Properties predicted by machine learning:

Compound  Symmetry  Method  Remark  Predicted band gap [eV]
C8H13SeO5S  Cmc2_1  ML-HSE06  -  4.7
Mn4Mg4Te3Se3S2  P-1  ML-HSE06  -  2.5
Al3LaSb4  P-43m  ML-HSEsol  -  0.7
Al6Sr4SeO16  I-4  ML-HSE06  -  5.3
Ag2TeSe  P1  ML-HSE06  -  0.0
V3Bi5H6NO7  P21212  ML-HSE06  -  0.1
Co2CrCa4C5  C2/m  ML-HSE06  -  0.0
Ga3CaSe5S  P-3m1  ML-DD-r2SCANH with spin-orbit coupling  -  1.6
RaNaSiRuO6  C2/c  ML-HSE06  -  2.5
Co3Mn2Ac5Cs5O20  P-1  ML-HSE06  -  1.2
ZrPtBa2O6  Fm-3m  ML-HSE06  -  3.4
Mg2Mn3Ge  R-3m  ML-HSE06  -  0.0
Au5ZnAs  P4/mmm  ML-HSE06  -  0.0
TaLaCa2O6  C2/m  ML-HSE06  -  5.2
Pd2AsO6  P42/mnm  ML-HSE06  -  0.0
NaSb2TaO6  P21/c  ML-HSE06  -  3.5
Cd2Al2Mg3Te6Se2  P1  ML-HSE06  -  2.7
Sc3Pm3Si2GeO15  P1  ML-HSE06  4f levels left out  6.0
Sr4SiP4  P-43n  ML-HSE06  -  1.9
Pd2Ni2PtHf2Sb4  Pm  ML-HSE06  -  0.0
K2TeBr2F4  C2/c  ML-HSE06  -  4.1
TaKSiS5  P-1  ML-HSE06  -  1.6
TiZr5YAs2N4  R-3m  ML-HSE06  -  0.0
Ca2TeO5  Cmcm  ML-HSE06  -  4.1
Ni3Fr2S4  Fmmm  ML-HSE06  -  2.4
Na3PaNp2N6  C2/m  ML-HSE06  -  2.1
Ho2CO  C2/c  ML-HSE06  4f levels left out  0.1
Hf15SiO32  P1  ML-HSE06  -  5.9
ordered Cs0.5Rb0.5I  P1  ML-G0W0 with spin-orbit coupling  -  6.1
In2GeTe  I-42d  an ML model of an optimally tuned hybrid with spin-orbit coupling  -  0.4
LiAlHf2N4  Pc  ML-HSE06  -  3.7
CaMgSbBr  C2/c  ML-HSE06  -  2.1